Ga3V5 (space group I4/mcm) by ML-r2SCAN meta-GGA → B/G 1.4
Pt2ZnAgSr (space group I-4m2) by ML-r2SCAN meta-GGA → B/G 3.8
Os3Si (space group P4/mmm) by ML-r2SCAN meta-GGA → B/G 1.8
Ba2N2S (space group C2/c) by ML-r2SCAN meta-GGA → B/G 1.8